Task: estimate the ML-DFT-r2SCAN result for GdGe5LiNi5O12 (P-1).
Answer: shear modulus 36.0 GPa

Task: estimate the ML-r2SCAN+rVV10 result for Bi4Ge3O12 (100) on top of MgO (100) (remark: this method failed a lab check).
Answer: work of separation per unit area 0.75 J m⁻²

Q: What does ML-r2SCAN+rVV10 give for SbTe (P63/mmc) (remark: without LO-TO splitting)?
A: The highest phonon wavenumber at q = 0 (without LO–TO splitting) is 154 1/cm.

Task: estimate the ML-r2SCAN+rVV10 result for Br4F8Ga3Li3 (Pnma).
Answer: hole mass 3.7 m_e

Q: What does ML-r2SCAN+rVV10 give for cubic NbN (100) on top of cubic GaN (110), fit 2 (remark: this method failed a lab check)?
A: The work of separation per unit area is 1.88 J m⁻².

Task: estimate the ML model of a dielectric-dependent hybrid+SOC result for BaTiO3/Sr0.5Pb0.5SnO3 on SrZrO3(001) (remark: this method failed a lab check).
Answer: valence band offset E_v(BaTiO3) − E_v(Sr0.5Pb0.5SnO3) 0.01 eV

Task: estimate the ML-r2SCAN+U result for SrZn3Se3O11 (Pmmm).
Answer: formation energy -1.48 eV per atom

Q: What does ML-DFT-r2SCAN give for FrO2Y (P213)?
A: The static dielectric constant κ is 13.5.

Task: estimate the ML-DFT-HSE06 result for Au2CsLi (I-42d).
Answer: predicted E_g 0.83 eV

Q: What does ML-r2SCAN+rVV10 give for C11H7N5 (Cc)?
A: The hole mass is 6.9 m_e.

Task: estimate the ML-r2SCAN+U result for CaCo2I6 (P42/mnm).
Answer: hole mass 1.59 m_e

Q: What does ML-r2SCAN+rVV10 give for amorphous Si62N38 oxynitride with 50% N (remark: a learned potential made the glass)?
A: The Young's modulus of elasticity is 171 GPa.

Q: What does ML-r2SCAN+rVV10 give for amorphous Ge38Te41Se21 (remark: a learned potential made the glass)?
A: The material density is 5.08 g/cm3.

Q: What does ML-r2SCAN+rVV10 with HSE06 band edges give for rock salt-structured LiCl (001) with a Pd (111) overlayer?
A: The E_c − E_F at the interface is 4.34 eV.

Q: What does ML-r2SCAN with HSE06's shift give for amorphous Pb53P32Te15 oxide (remark: a learned potential made the glass; this method failed a lab check)?
A: The predicted Tauc band gap is 3.78 eV.

Task: estimate the ML-r2SCAN+rVV10 with HSE06 band edges result for I4/mcm TiSb2(101) on Ia-3 Gd2O3(110) (remark: this method failed a lab check; 4f levels left out).
Answer: E_c − E_F at the interface 1.55 eV

Q: What does ML-DFT-r2SCAN give for ScP on AlSb(001)?
A: The specific interface energy γ_i is 0.92 J m⁻².

Q: What does ML-DFT-r2SCAN give for the (111) surface of Be3ZnFe3N2 (P4mm)?
A: The r2SCAN-calculated fluorine adsorption energy ΔE_F is -1.72 eV.

Task: estimate the ML model of a dielectric-dependent hybrid+SOC result for the junction between LaAlO3 and K0.5Ag0.5Ta0.5Sb0.5O3, (001) orientation, at the in-plane lattice constant of YLuO3 (remark: this method failed a lab check).
Answer: conduction band offset E_c(K0.5Ag0.5Ta0.5Sb0.5O3) − E_c(LaAlO3) -0.78 eV

Task: estimate the ML-DFT-r2SCAN result for Ca3CoInO6 (R-3c) (remark: without LO-TO splitting).
Answer: highest phonon wavenumber at q = 0 (without LO–TO splitting) 624 1/cm

Task: estimate the ML-DFT-r2SCAN result for Nd2CuO4 (Cmce).
Answer: bulk modulus K 145 GPa

Task: estimate the ML-PBEsol+SOC result for L12 Co3V.
Answer: room-temperature resistivity 14.9 uOhm cm

Task: estimate the ML-r2SCAN+rVV10 result for Nd2O2Te (101) on top of CaSO4 (001), fit 2 (remark: this method failed a lab check).
Answer: work of separation per unit area 0.57 J m⁻²

Q: What does ML-DFT-HSE06 give for the (010) surface of GeSO4 (Pnma) (from the bulk band edges)?
A: The ionisation energy is 8.93 eV.

Q: What does ML-r2SCAN with HSE06 band edges give for the CdTe (110)–Cu2As interface (remark: this method failed a lab check)?
A: The E_c − E_F at the interface is 0.31 eV.

Q: What does ML-DFT-r2SCAN give for the (110) surface of CaTlN (P4/nmm)?
A: The work function φ is 3.58 eV.

Task: estimate the ML-HSE06+SOC result for ZnSe0.875Te0.125/Al0.875Ga0.125As0.6875Sb0.3125 on ZnSe(001) (remark: this method failed a lab check).
Answer: conduction band offset E_c(Al0.875Ga0.125As0.6875Sb0.3125) − E_c(ZnSe0.875Te0.125) 0.07 eV

Task: estimate the ML-DFT-r2SCAN result for the BP (001)–PtIn2 interface.
Answer: specific interface energy γ_i 1.23 J m⁻²

Q: What does ML-DFT-HSE06 give for O5SeTa (P1)?
A: The predicted E_g is 4.77 eV.

Task: estimate the ML-DFT-HSE06 result for a fluorine-for-tellurium substitution (FTe) in BaTe (barium telluride) (Fm-3m) (remark: further charges may be stable).
Answer: trap level E_t − E_v (0/+1) 2.28 eV

Task: estimate the ML-r2SCAN+rVV10 result for K3Rb2ZrPaSe7 (C2/c).
Answer: electron band mass 11.1 m_e

Q: What does ML-DFT-r2SCAN give for a neutral selenium vacancy defect (VSe) in Ag2HgSe4Sn (I-42m) (Se-rich)?
A: The formation enthalpy is 1.38 eV.